Key facts about the cesium potassium arsenide CsK₂As
• ML-estimated band-gap energy: 1.01 electron volts
Key facts about Na0.3K2.7Cr2P3S12
• ML-estimated band-gap energy: 1.61 electron volts
Key facts about Bi₀.₉₈Sb₁.₀₂Te₃
• ML-estimated band-gap energy: 0.02 electron volts
Key facts about Ge3N3.92Li0.08 [P63]
• ML-estimated band-gap energy: 3.31 electron volts
Key facts about the ytterbium gadolinium selenide YbGdSe₃
• ML-estimated band-gap energy: 1.89 electron volts
Key facts about NdGa₃S₆
• ML-estimated band-gap energy: 3.33 electron volts
Key facts about the sodium copper cobalt oxide Na₂Cu₄Co₄O₁₁
• ML-estimated band-gap energy: 1.47 electron volts
Key facts about Te₀.₉₅Se₀.₀₅
• ML-estimated band-gap energy: 0.37 electron volts